Estimated by a model fitted to DFT

crystal  functional  remark  work of separation [J/m²]
rhombohedral RbTmS2 (0001) with a monoclinic Ni3Sn4 (100) overlayer  ML-r2SCAN+rVV10  this method failed a lab check: work of separation  0.4
orthorhombic BeSiN2 (100) with a face-centered cubic Pt (111) overlayer  ML-r2SCAN+rVV10  this method failed a lab check: work of separation  3.1
Cmcm Hf3AlN(001) on Pca21 PtGeSe(010)  ML-r2SCAN+rVV10  this method failed a lab check: work of separation  2.4
rhombohedral Ge4As2Te7 (0001) with an α-BaCu2Se2 (100) overlayer  ML-r2SCAN+rVV10  -  0.6
Pu2C3-type Y2C3 (110) with a cubic LaPb3 (100) overlayer  ML-r2SCAN+rVV10  -  1.8
Rh (001) bonded to ZrO2 (101) (tetragonal zirconia type)  ML-r2SCAN+rVV10  this method failed a lab check: a work of adhesion's change between two substrates  1.6
cubic ZnS (100) with a cubic RuAl (100) overlayer  ML-r2SCAN+rVV10  this method failed a lab check: work of separation  2.7
Fm-3m Ir(100) on Pnma IrSi(101)  ML-r2SCAN+rVV10  -  4.8
cubic Ir (111) with a cubic ZrIr3 (111) overlayer  ML-r2SCAN+rVV10  -  5.8
P-3m1 TiTe2(0001) on P3121 AlAsO4(0001)  ML-r2SCAN+rVV10  this method failed a lab check: work of separation  0.3
antifluorite Na2Te (111) with a cubic LaPb3 (111) overlayer  ML-r2SCAN+rVV10  this method failed a lab check: work of separation  0.4
orthorhombic PbCl2 (100) with a tetragonal SnF4 (001) overlayer  ML-r2SCAN+rVV10  -  0.2
Ga (010) bonded to MnP-type NiGe (210)  ML-r2SCAN+rVV10  this method has passed no lab check, and failed one on pairs that react  1.9
antifluorite Na2O (111) with a trigonal TiSe2 (0001) overlayer  ML-r2SCAN+rVV10  this method failed a lab check: work of separation  0.4
half-Heusler DyNiSb (100) with a tetragonal Mo2N (001) overlayer  ML-r2SCAN+rVV10  this method failed a lab check: work of separation  2.9
trigonal La2O3 (0001) with a body-centered cubic Ta (110) overlayer  ML-r2SCAN+rVV10  this method failed a lab check: work of separation  1.7
tetragonal ZrH2 (101) with a monoclinic Pt6Si5 (001) overlayer  ML-r2SCAN+rVV10  -  2.6
C11b TaNi2 (110) with a face-centered cubic Au (111) overlayer  ML-r2SCAN+rVV10  -  3.4
tetragonal YSi2 (103) with an orthorhombic ScSi (010) overlayer  ML-r2SCAN+rVV10  -  1.8
P6/mmm LaZn5(11-21) on P212121 Ag2SiO3(010)  ML-r2SCAN+rVV10  this method failed a lab check: work of separation  2.6
I4/mmm Gd2BiO2(001) on Fm-3m NiSi2(110)  ML-r2SCAN+rVV10  -  2.3
D03 LaMg3 (110) with a NaCl-type InTe (111) overlayer  ML-r2SCAN+rVV10  -  1.5
trigonal SrMg2As2 (10-11) with a tetragonal SrHBr (001) overlayer  ML-r2SCAN+rVV10  -  0.3
orthorhombic Sr3Sn2O7 (100) with a hexagonal LiPd (10-10) overlayer  ML-r2SCAN+rVV10  this method failed a lab check: work of separation  1.2
monoclinic MnPS3 (001) with a cubic YPd3 (111) overlayer  ML-r2SCAN+rVV10  this method failed a lab check: work of separation  1.4
stannite-type Cu2CdSnTe4 (001) with a face-centered cubic Pb (110) overlayer  ML-r2SCAN+rVV10  this method failed a lab check: work of separation  0.6
cubic YIr2 (110) with a hexagonal Ta2GaC (0001) overlayer  ML-r2SCAN+rVV10  -  5.3
cubic BaO (100) with a cubic Laves phase NdMg2 (100) overlayer  ML-r2SCAN+rVV10  this method failed a lab check: work of separation  1.1
cubic LaTe (100) with a tetragonal Hf3Te2 (001) overlayer  ML-r2SCAN+rVV10  -  0.6
Fm-3m Ag(100) on I41/amd Sn(100)  ML-r2SCAN+rVV10  -  1.6
hexagonal Tc (0001) with a hexagonal ZrB2 (10-11) overlayer  ML-r2SCAN+rVV10  -  4.4
orthorhombic CaTi2O4 (010) with a hexagonal Mo2GaC (0001) overlayer  ML-r2SCAN+rVV10  -  3.7